In–Ga–Zn–O glass (18 at.% In, 18 at.% Ga, 4.9 at.% Zn and 59 at.% O)
functional: ML-DFT-r2SCAN
remark: a learned potential made the glass
static dielectric constant: 13.9

Hf–Ta–Al–Si–O glass (19.8 at.% Hf, 7.5 at.% Ta, 2.6 at.% Al, 2.6 at.% Si and 67.5 at.% O)
functional: ML-DFT-r2SCAN
remark: a learned potential made the glass
static dielectric constant: 16.4

amorphous N38B62 at 2.513 g/cm³
functional: ML-DFT-r2SCAN
remark: a learned potential made the glass
static dielectric constant: 9.5

Hf–In–O glass (22.4 at.% Hf, 13.1 at.% In and 64.5 at.% O)
functional: ML-DFT-r2SCAN
remark: a learned potential made the glass
static dielectric constant: 18.2

amorphous B45Si29Ge26 oxide
functional: ML-DFT-r2SCAN
remark: a learned potential made the glass
static dielectric constant: 4.10

Hf–Al–Si–O glass (15.7 at.% Hf, 14.7 at.% Al, 5.4 at.% Si and 64.2 at.% O)
functional: ML-DFT-r2SCAN
remark: a learned potential made the glass
static dielectric constant: 12.1

Ti–B–O glass (18.8 at.% Ti, 17.4 at.% B and 63.8 at.% O)
functional: ML-DFT-r2SCAN
remark: a learned potential made the glass
static dielectric constant: 13.3

AsPTeSe glass (atomic ratio As:P:Te:Se = 13:11:34:42)
functional: ML-DFT-r2SCAN
remark: a learned potential made the glass
static dielectric constant: 18.9

GaGeSe glass (atomic ratio Ga:Ge:Se = 25:28:47)
functional: ML-DFT-r2SCAN
remark: a learned potential made the glass
static dielectric constant: 16.7

GaNiGeTe glass (atomic ratio Ga:Ni:Ge:Te = 12:10:41:37)
functional: ML-DFT-r2SCAN
remark: a learned potential made the glass
static dielectric constant: 23.4

Te–Zr–O–N glass (31.4 at.% Te, 3.9 at.% Zr, 53.1 at.% O and 11.7 at.% N)
functional: ML-DFT-r2SCAN
remark: a learned potential made the glass
static dielectric constant: 21.6

GeSbSeS glass (atomic ratio Ge:Sb:Se:S = 33:30:26:11)
functional: ML-DFT-r2SCAN
remark: a learned potential made the glass
static dielectric constant: 25.8

Sn–Zn–Mg–O glass (24.2 at.% Sn, 9.8 at.% Zn, 3.8 at.% Mg and 62.1 at.% O)
functional: ML-DFT-r2SCAN
remark: a learned potential made the glass
static dielectric constant: 14.3

amorphous Hf49B38Zr13 oxide
functional: ML-DFT-r2SCAN
remark: a learned potential made the glass
static dielectric constant: 13.6

W–B–O glass (19.9 at.% W, 8.1 at.% B and 71.9 at.% O)
functional: ML-DFT-r2SCAN
remark: a learned potential made the glass
static dielectric constant: 9.4

Ti–Si–Al–O glass (14.8 at.% Ti, 13.7 at.% Si, 5.8 at.% Al and 65.7 at.% O)
functional: ML-DFT-r2SCAN
remark: a learned potential made the glass
static dielectric constant: 9.6

Ta–Si–O glass (22.2 at.% Ta, 7.4 at.% Si and 70.4 at.% O)
functional: ML-DFT-r2SCAN
remark: a learned potential made the glass
static dielectric constant: 13.2

SrGeSbSe glass (atomic ratio Sr:Ge:Sb:Se = 55:30:9:6)
functional: ML-DFT-r2SCAN
remark: a learned potential made the glass
static dielectric constant: 17.0

Hf–Si–Zr–O–N glass (34 at.% Hf, 3.5 at.% Si, 1.6 at.% Zr, 26.8 at.% O and 34.1 at.% N)
functional: ML-DFT-r2SCAN
remark: a learned potential made the glass
static dielectric constant: 24.0

ZrGaTe glass (atomic ratio Zr:Ga:Te = 42:14:44)
functional: ML-DFT-r2SCAN
remark: a learned potential made the glass
static dielectric constant: 20.1

amorphous Si72B18Ti10 oxynitride with 20% N
functional: ML-DFT-r2SCAN
remark: a learned potential made the glass
static dielectric constant: 5.30

amorphous Hf41Nb38Zr16Al5 oxide
functional: ML-DFT-r2SCAN
remark: a learned potential made the glass
static dielectric constant: 20.3

amorphous Si30P27Al22Mg21 oxide
functional: ML-DFT-r2SCAN
remark: a learned potential made the glass
static dielectric constant: 5.47

amorphous B51Ag49 oxide
functional: ML-DFT-r2SCAN
remark: a learned potential made the glass
static dielectric constant: 10.0